{"compound": "YGeAgIn", "space_group": "F-43m", "method": "ML-r2SCAN", "E_coh per atom [eV atom⁻¹]": 3.70}
{"compound": "Ir16Si15As", "space_group": "Cm, No. 8", "method": "ML-r2SCAN", "average imaginary part of the interband relative permittivity (800–2500 nm)": 15.0}
{"compound": "In(NO3)3", "space_group": "Cc, No. 9", "method": "ML-r2SCAN", "amorphous limit of the lattice thermal conductivity [W/mK]": 0.657}
{"compound": "Mg2NbTe", "space_group": "P4/mmm, No. 123", "method": "ML-r2SCAN", "ε″ (interband, 0.5 eV)": 7.5}
{"compound": "V2Co2Ir2ZnAl", "space_group": "P-4m2, No. 115", "method": "ML-r2SCAN", "E_coh (SOC) [eV atom⁻¹]": 5.05}
{"compound": "CaCu3Sn4O12", "space_group": "I-43m, No. 217", "method": "ML-r2SCAN", "predicted ∂Eg/∂(ln V) [eV]": -3.22}
{"compound": "Zr2MnCuAl4", "space_group": "P4/mmm, No. 123", "method": "ML-PBEsol", "maximum local magnetic moment [Bohr magnetons]": 2.14}
{"compound": "Ba2MgGe2O7", "space_group": "C2/c, No. 15", "system": "Ba_Mg center, in the growth that favours it most", "method": "ML-r2SCAN with HSE06 band edges", "remark": "further charges may be stable", "E_f(q = +1, EF = E_VBM) [eV]": 1.07}